Rough figures, taken from calculations and perturbed at random.

With the approximate HSE06 functional, the segregation energy (from the interior of In0.5Al0.5As) for Sn substituting for Al, Ga or In at the In₀.₅Al₀.₅As/In₀.₅Ga₀.₅As(001) interface (1.44×10¹⁴ per cm²) works out to about -0.12 eV.
With approximate HSE06 + SOC, the electron barrier from the first layer into the second for the MgS₁₋ₓSeₓ (x = 0.5)/ZnS₁₋ₓSeₓ (x = 0.6875) interface grown on GaAs(001) is -0.66 eV.
The value we adopt for the approximate HSE06 binding energy (positive if they attract) (between neutral defects) of the hydrogen-nitrogen pair (Hᵢ–N_P) in InP is 1.9 eV.
Modelling Te substituting for Ge or Si at the interface of Ge grown on Si₀.₂₅Ge₀.₇₅(001) (0.79×10¹⁴ per cm²) (remark: the alloy is an ordered stand-in) with approximate r2SCAN, one finds that the segregation energy (from the interior of Si0.25Ge0.75) is 0.07 eV.
